Compound & Symmetry & Theory & Remark & Highest Γ-point phonon frequency [cm-1] \\
\hline
CsK2Pr3Ti3O12 & #166 & ML-r²SCAN & without LO-TO splitting & 815 \\
KGaSnSe4 & #20 & ML-r2SCAN+rVV10 & without LO-TO splitting & 288 \\
Ba7Cr4O19 & #12 & ML-r2SCANh & without LO-TO splitting & 956 \\
Li10Be4Si4O17 & #215 & ML-r²SCAN & without LO-TO splitting & 1031 \\
YBO3 & Cm & ML-r²SCAN & without LO-TO splitting & 1328 \\
NaYGeSe4 & #14 & ML-r2SCAN+rVV10 & without LO-TO splitting & 303 \\
La4Y5Ge3Ru & #193 & ML-r²SCAN & without LO-TO splitting & 187 \\
Ti4Nb4Fe2NiO22 & #129 & ML-r2SCAN+U & without LO-TO splitting & 884 \\
Al5Ga5As6Se6 & P-1 & ML-r²SCAN & without LO-TO splitting & 407 \\
La3ScGa2O9 & #165 & ML-r²SCAN & without LO-TO splitting & 727 \\
HfTi2Ni4Bi4 & #121 & ML-r²SCAN & without LO-TO splitting & 246 \\
Sr6Fe4Sb3RhO21 & C2/m & ML-r2SCAN+U & without LO-TO splitting & 777 \\
KLaSiS4 & P21 & ML-r2SCAN+rVV10 & without LO-TO splitting & 565 \\
RbAlP2O7 & #2 & ML-r2SCANh & without LO-TO splitting & 1256 \\
Na2Fe(SO4)F3 & #60 & ML-r2SCAN+U & without LO-TO splitting & 1243 \\
Ca2MgGe2O7 & Pmn21 & ML-r²SCAN & without LO-TO splitting & 857 \\